These calculated values have been blurred a little, so none is exact.

The valence offset (film less substrate) that approximate r2SCAN+rVV10 with HSE06 band edges assigns to monoclinic Pb₂O₃(100) with an orthorhombic KNbO₃(010) overlayer is -1.5 eV.
The approximate r2SCAN+rVV10 with HSE06 band edges data give the valence offset (film less substrate) for tetragonal AgLaOS(001) with a tetragonal Cu₂CdSiTe₄(001) overlayer as 0.3 eV.
Density functional theory with approximate r2SCAN+rVV10 with HSE06 band edges puts the valence offset (film less substrate) for R-3m RbLuSe2(10-11) on Pmc21 ScAlN2(010) [wurtzite (10-10)] at -0.91 eV.
The approximate r2SCAN+rVV10 with HSE06 band edges functional places the valence offset (film less substrate) for Cmc21 ZrGeTe4(010) on R-3m RbSmO2(10-14) (remark: 4f levels left out) at 0.98 eV.
For reference, the approximate r2SCAN+rVV10 with HSE06 band edges valence offset (film less substrate) for cubic GaN(110) with an orthorhombic BaSiN₂(010) overlayer is -0.26 eV.
The approximate r2SCAN+rVV10 with HSE06 band edges functional places the valence offset (film less substrate) for orthorhombic LaGaO₃(110) with a hexagonal BeO(0001)A overlayer at about -3.46 eV.
The approximate r2SCAN+rVV10 with HSE06 band edges prediction for the valence offset (film less substrate) of orthorhombic YFeO₃(001) with an orthorhombic KNbO₃(010) overlayer is about -1.57 eV.
Within the approximate r2SCAN+rVV10 with HSE06 band edges approximation, the valence offset (film less substrate) for cubic ZnTe(110) with a rhombohedral ZnTiO₃(10-14) overlayer takes the value -2.53 eV.
For rhombohedral KPrO₂(0001) with a cubic ScF₃(110) overlayer (remark: 4f levels left out), the valence offset (film less substrate) at the approximate r2SCAN+rVV10 with HSE06 band edges level of theory is about -7.7 eV.
The approximate r2SCAN+rVV10 with HSE06 band edges result for the valence offset (film less substrate) of rhombohedral LaCuO₂(01-12) with a hexagonal CdSe(10-10) overlayer is about 0.3 eV.
Approximate r2SCAN+rVV10 with HSE06 band edges valence offset (film less substrate) for tetragonal RbN₃(001) with a monoclinic HfSe₃(001) overlayer: about 0.40 eV.
For the valence offset (film less substrate) for orthorhombic PdS₂(001) with an orthorhombic CaTiO₃(010) overlayer, the approximate r2SCAN+rVV10 with HSE06 band edges value is about -1.63 eV.
If you need the valence offset (film less substrate) for hexagonal MoS₂(0001) with an orthorhombic PtO₂(110) overlayer, approximate r2SCAN+rVV10 with HSE06 band edges gives -0.8 eV.
Entry for cubic ZnS(110) with a tetragonal Ca₄As₂O(001) overlayer: approximate r2SCAN+rVV10 with HSE06 band edges valence offset (film less substrate) = about 1.38 eV.
